Estimates, from a fitted model

Columns: ML-estimated bulk modulus [GPa]; ML-estimated shear modulus [GPa]; ML-estimated thermal conductivity [W/(m K)]
Mn71P29 is 110 69 3.76
Eu2W4O11 is 140 68 3.50
Mn6Al7SnB10 is 160 110 10.5
LaTa0.96Ir0.04O4 is 140 62 2.23
LiAl(NH2)4 is 27 18 2.50
Ba2Ho3CrP4O18 is 90 49 2.16
Ti3RuC2 is 220 120 22.9
Mo3Se7 is 42 30 18.5
Ge3In4 is 51 23 11.9
Nb4Pd3Br6O28 is 29 20 2.03
Sm2Hf2O7 is 180 90 1.96
Na2Te2O7 is 73 42 2.99
Nb9Cr2 is 180 41 32.8
NdBr2 is 22 11 1.30
Tm6WO12 is 160 74 2.36
In0.3Zr0.7F3.5 is 54 30 1.92
Cl1.9Ag0.1O7 is 11 6.6 2.76
LiYCr4O8 is 180 80 4.11
CrN0.9215C0.0485 is 280 190 11.3
NaC3N2O3 is 20 11 3.19
Cr0.8Ta0.2C0.964 is 290 170 16.7
Tl3AsO3 is 26 9 0.77
NaNbIr is 90 42 21.6
CsGaSiO4 is 47 27 2.44
RbAs3O8 is 60 37 3.43
NaAlSi2Te6 is 22 11 0.74
NiSiS3 [#61] is 40 25 4.60
Sr2LaH7 is 44 30 2.73
Sr0.99Ba0.01GeO3 is 190 110 6.3
Li14Ho3Mg9P2N17 is 100 73 3.32
Pd5Mn3 is 140 59 45.5
Hf8O7 is 220 120 8.4